ML-r2SCAN gives LaY2Zn9Cu3 in R-3 a plasma energy of 3.55 eV.
ML-r2SCAN and r2SCAN+rVV10 predicts that Sr4SbPBr2 in P2/m has a static εr of 11.6.
ML-r2SCAN with HSE06 band edges gives a magnesium substitutional on gallium in ordered In0.25Ga0.75P in P-43m (under the most favorable growth conditions for the defect) (remark: further charges may be stable) a defect formation energy at mid-gap of 0.22 eV.
an ML model of a dielectric-dependent hybrid + spin-orbit coupling gives the junction between KSb0.5Nb0.5O3 and YLuO3 on Sr0.5Pb0.5HfO3(001) (remark: this method failed a lab check) a conduction band offset of YLuO3 with respect to KNb0.5Sb0.5O3 of 2.74 eV.
ML-r2SCAN gives La6Bi2PSe3 in C2/m a ΔHf of -1.87 eV atom⁻¹.
ML-r2SCAN and r2SCAN+rVV10 predicts that PbYCuTe2Se in R3 has a clamped-ion dielectric permittivity ε(∞) of 12.3.
ML-r2SCAN+rVV10 with HSE06 band edges predicts that Nb2AlC(0001) (P6_3/mmc) on Si3N4(10-10) (P6_3/m) (remark: this method failed a lab check) has an n-type barrier height of 3.19 eV.
ML-HSE06 + spin-orbit coupling gives the junction between InP and In0.75Ga0.25As0.75P0.25 on In0.125Ga0.875Sb(001) (remark: this method failed a lab check) a conduction band offset of In0.75Ga0.25As0.75P0.25 with respect to InP of -0.34 eV.
ML-r2SCAN predicts that ZnGa2SiAs4 in Pmc2_1 has a r2SCAN-BTE orientationally averaged lattice thermal conductivity at room temperature in the isotopically pure limit of 23.2 W/(m·K).
ML-r2SCAN+rVV10 predicts that glassy 63TeO2–26SiO2–11GeO2 (mol%) (remark: a learned potential made the glass) has a volumetric mass density of 4.72 g/cm³.
ML-r2SCAN gives crystalline TcMgN2 on a HfO2 substrate, with 2 O/nm² at the interface (remark: a learned potential made the glass) a work per unit area to separate the interface without relaxation of 3.51 J m⁻².
ML-r2SCAN with HSE06's shift predicts that glassy 34.2B2O3–65.8HfO2 (mol%) (remark: a learned potential made the glass; this method failed a lab check) has an estimated optical gap E_opt from Tauc extrapolation of 5.97 eV.
ML-r2SCAN+U gives Y6PuO12 in R-3 (remark: without LO-TO splitting) a maximum zone-center phonon frequency (no LO-TO splitting) of 690 cm^-1.
an ML model of a dielectric-dependent hybrid + spin-orbit coupling predicts that Sr0.5Pb0.5TiO3/K0.5Na0.5SbO3 on AgNbO3(001) (remark: this method failed a lab check) has a conduction band offset of K0.5Na0.5SbO3 with respect to Sr0.5Pb0.5TiO3 of -1.94 eV.
ML-r2SCAN predicts that the Y4Ni2InGe4 (001) surface in C2/m has a ΔE_N* (r2SCAN) of -0.85 eV.
ML-r2SCAN gives YHf3BN6 in P2_1 a ΔHf of -1.71 eV atom⁻¹.
ML-r2SCAN predicts that Br2GeO3 in P-3 has a r2SCAN-BTE orientationally averaged lattice thermal conductivity at room temperature in the isotopically pure limit of 2.12 W/(m·K).
ML-r2SCAN gives the SrRh2O2 (100) surface in P4/nmm a work function Φ of 3.43 eV.
ML-r2SCAN predicts that ZrGa2 deposited on AlP(110) has an areal energy density of the interface of 0.93 J m⁻².
ML-r2SCAN+rVV10 with HSE06 band edges predicts that a Gd3NbO7(010) (Cmcm)/La2Zr2O7(110) (Fd-3m) stack (remark: 4f levels left out) has a valence band offset of Gd3NbO7 with respect to La2Zr2O7 of 0.76 eV.
ML-r2SCAN gives NaGaH3BP2S10 in C2/c a mh of 3.9 m_0.
ML-r2SCAN+rVV10 with HSE06 band edges predicts that CuSe2(010) (Pnnm) on CaMg2As2(0001) (P-3m1) (remark: this method failed a lab check) has an n-type barrier height of 1.80 eV.
ML-HSE06 + spin-orbit coupling gives the junction between Ga0.8125Al0.1875As and Al0.4375Ga0.5625As0.5Sb0.5 on GaAs(001) (remark: this method failed a lab check) a valence band offset of Al0.1875Ga0.8125As with respect to Al0.4375Ga0.5625As0.5Sb0.5 of -0.57 eV.
ML-r2SCAN+rVV10 gives glassy Si0.83La0.1Al0.07O0.803N0.741 (remark: a learned potential made the glass) a formation energy per atom of -2.09 eV atom⁻¹.
an ML model of the study of adsorption in HSE06 (starting from r2SCAN+rVV10's structures) gives the BaAuAlSe4 (100) surface in P4/nbm a H adsorption energy (HSE06) of 0.76 eV.
ML-r2SCAN predicts that Tl in Ir at 500 K has a free energy of grain boundary segregation of -1.16 eV.
ML-HSE06 predicts that interstitial Pd in PdS2 in R-3m (remark: further charges may be stable) has a trap level Et − Ev (0/−) of 0.98 eV.
ML-r2SCAN with HSE06 band edges predicts that interstitial H in BaS3 in P-421m (in the growth that favours it most) (remark: further charges may be stable) has a defect formation energy at mid-gap of 1.43 eV.
ML-r2SCAN+rVV10 gives C16H18RuS2 in P3m1 a mh of 14.2 m_0.
ML-r2SCAN gives ZrNi2Si2 on Si(110), with segregated Ge an areal energy density of the interface of 1.24 J m⁻².
ML-r2SCAN+rVV10 predicts that the As–Mg antisite pair in MgAs3 in Cmcm (charge: 0) has a close anti-site pair energy of 1.65 eV.
ML-r2SCAN, quasi-harmonic to first order predicts that Y2IrGe6 in Cmce has a mean linear thermal expansion coefficient at room temperature from r2SCAN of 11.3 ppm/K.